Surrogate-model predictions

| formula | method | remark | result |
|---|---|---|---|
| ZrCoBi(100)/NbBO4(110) stack | ML-estimated r2SCAN+rVV10 | - | separation work 1.8 J m⁻² |
| Im-3m W(100) on Pm-3m Sr3BiN(110) | ML-estimated r2SCAN+rVV10 | this method failed a lab check: work of separation | separation work 1.15 J m⁻² |
| chrome carbide (001)/rubidium azide (001) stack | ML-estimated r2SCAN+rVV10 | this method failed a lab check: work of separation | separation work 1.96 J m⁻² |
| ruthenium(10-10)/iron platinum (001) stack | ML-estimated r2SCAN+rVV10 | - | separation work 5.38 J m⁻² |
| ThNi2(10-10)/calcium carbonate (10-14) stack | ML-estimated r2SCAN+rVV10 | this method failed a lab check: work of separation | separation work 1.02 J m⁻² |
| scandium(0001) deposited on baddeleyite-type hafnium oxide (111) | ML-estimated r2SCAN+rVV10 | this method failed a lab check: a work of adhesion's change between two substrates | ideal work of separation (W_sep) 2.08 J m⁻² |
| titanium(0001) deposited on vanadium pentoxide (001) | ML-estimated r2SCAN+rVV10 | this method failed a lab check: a work of adhesion's change between two substrates | ideal work of separation (W_sep) 4.78 J m⁻² |
| copper(111)/Ti3AlN(100) stack | ML-estimated r2SCAN+rVV10 | - | separation work 3.14 J m⁻² |
| tantalum diantimonide (10-1)/thulium(0001) stack | ML-estimated r2SCAN+rVV10 | - | separation work 2.52 J m⁻² |
| Nb3Te(100)/cubic germanium telluride (100) stack | ML-estimated r2SCAN+rVV10 | this method failed a lab check: work of separation | separation work 2.5 J m⁻² |
| TaNi3(100)/ruthenium diboride (110) stack | ML-estimated r2SCAN+rVV10 | - | separation work 4.66 J m⁻² |
| lutetium monosulfide (100)/lithium iodide (110) stack | ML-estimated r2SCAN+rVV10 | this method failed a lab check: work of separation | separation work 0.35 J m⁻² |